A fitted model's guesses for known or invented materials (not calculations)

We ran ML-r²SCAN on Ge2La4MoSiY4 (space group P2_1/c) and found that its C33 is 90 GPa.

When Gd3CrFeO7 (space group I4/mmm) is calculated with ML-r2SCAN+U, the C33 is 242 GPa.

When Ba15O18Pd4Sc5Te27Zr6 (space group R3m) is calculated with ML-r²SCAN, the C33 is 77 GPa.

We ran ML-r2SCAN+rVV10 on Ca2SeS (space group R-3m) and found that its C33 is 103 GPa.

When La3MnO9 (space group Cc) is calculated with ML-r2SCAN+U, the C33 is 149 GPa.

We ran ML-r²SCAN on IrSi2Sn (space group P4/nmm) and found that its C33 is 208 GPa.

When Mo6TiV2 (space group C2/m) is calculated with ML-r²SCAN, the C33 is 344 GPa.

When BaCdCr2O8 (space group R-3) is calculated with ML-r²SCAN, the C33 is 69 GPa.

When Cu10Ge8Ir3Sr3W (space group I4/mmm) is calculated with ML-r²SCAN, the C33 is 158 GPa.

When ordered Ta1.5Nb0.5O (space group C2/m) is calculated with ML-r²SCAN, the C33 is 366 GPa.

We ran ML-r²SCAN on BeMg3O4 (space group P3m1) and found that its C33 is 276 GPa.

We ran ML-r²SCAN on Cu6Ge4In3La6Sn (space group Pmm2) and found that its C33 is 124 GPa.

We ran ML-r²SCAN on Li2O7Si3 (space group C2/c) and found that its C33 is 168 GPa.

We ran ML-r²SCAN on BaCu4O17P4Ti (space group P4/nmm) and found that its C33 is 118 GPa.

When Al4Au3Ca2Mn (space group P-4m2) is calculated with ML-r²SCAN, the C33 is 121 GPa.

We ran ML-r²SCAN on HfNbSi (space group I4/mmm) and found that its C33 is 341 GPa.

We ran ML-r²SCAN on CuMnNiRh (space group P4/mmm) and found that its C33 is 227 GPa.

When HfMn3Te9Ti2 (space group P2_1/m) is calculated with ML-r2SCAN+rVV10, the C33 is 66 GPa.

When InNiPtSe (space group Pmmm) is calculated with ML-r²SCAN, the C33 is 157 GPa.

We ran ML-r²SCAN on Li3O4Ta (space group C2/c) and found that its C33 is 220 GPa.

We ran ML-r²SCAN on double perovskite Ca2GdO6Ta and found that its C33 is 258 GPa.

We ran ML-r²SCAN on LaScCo2Ge2C (space group Cm) and found that its C33 is 160 GPa.

We ran ML-r2SCAN+rVV10 on BiCaCu2SbY (space group P6_3/mmc) and found that its C33 is 72 GPa.

When Ga3MgNi4Y2 (space group P-4m2) is calculated with ML-r²SCAN, the C33 is 138 GPa.

When NaO8S2Y (space group C2/m) is calculated with ML-r²SCAN, the C33 is 66 GPa.

When In3MnN (space group Cmcm) is calculated with ML-r²SCAN, the C33 is 132 GPa.

When As16Ba8Ca3In8Zn (space group C2/m) is calculated with ML-r2SCAN+rVV10, the C33 is 74 GPa.

We ran ML-r²SCAN on Sc2Ru5AlSi2 (space group P4/mbm) and found that its C33 is 338 GPa.

When O4PbTi (space group I4_1md) is calculated with ML-r²SCAN, the C33 is 363 GPa.

We ran ML-r2SCAN+U on Ca2O12Si4Zr (space group P2_1/m) and found that its C33 is 180 GPa.

We ran ML-r²SCAN on NiRuTa4 (space group P4/mcc) and found that its C33 is 386 GPa.

When Al2F8Zn (space group C2/m) is calculated with ML-r²SCAN, the C33 is 188 GPa.